Estimated by a model fitted to DFT

* monoclinic HfO2, complex of an extra, interstitial N atom and an extra, interstitial N atom: estimated HSE06 pair binding energy for a Fermi level at the conduction band's bottom -1.05 eV
* 4H-SiC, P on C's site next to interstitial Cu: ML-estimated HSE06 fixed-charge binding energy (q = +2) -0.32 eV
* α-Al2O3, Ca_Al substitution paired with a phosphorus atom occupying an oxygen site: ML-predicted HSE06 (remark: shallow levels aren't counted) transition level above valence band (-1/-2) 4.4 eV